Estimated by a model fitted to DFT

formula  symmetry  case  functional  remark  result
β-Ga2O3  -  1NN complex of the V_Ga defect with one Br atom in place of a host O atom  ML-predicted HSE06  shallow levels aren't counted  ε(0/-1) referenced to the valence band edge 2.01 eV
theta-Al2O3  C2/m  1NN complex of one Sn atom in place of a host Al atom with the P-on-O substitution  ML-estimated HSE06  shallow levels aren't counted  transition level above valence band (+4/+2) 0.78 eV
ZnTe  F-43m  lutetium substituting for zinc next to zinc on the tellurium site  estimated HSE06  shallow levels aren't counted  thermodynamic charge transition level (+3/+2) from the valence band 0.56 eV
monoclinic hafnium oxide  -  vanadium in an interstitial position neighboring Nb on the Hf site  estimated HSE  shallow levels aren't counted  ε(3+/2+) − E_v 2.86 eV
Hf0.5Zr0.5O2 in hafnia's polar orthorhombic form, with Hf and Zr in alternate (001) planes  -  P substituting for Hf with an interstitial O atom as its nearest neighbour  ML-estimated HSE06  shallow levels aren't counted  transition level above valence band (-1/-3) 4.51 eV
wurtzite AlN  P63mc  silicon substituting for nitrogen beside scandium at an aluminum site  ML-HSE06  shallow levels aren't counted  thermodynamic +4/+3 level above the valence band 0.34 eV
wurtzite GaN  -  indium on the gallium site next to a missing gallium atom  surrogate HSE06  shallow levels aren't counted  location of ε(+1/0) above the valence band edge 0.69 eV
3C-SiC  -  nearest-neighbor pair of an extra, interstitial N atom and Cl replacing a C atom  ML-predicted HSE06  shallow levels aren't counted  (+1/0) level measured from the valence band maximum 2.03 eV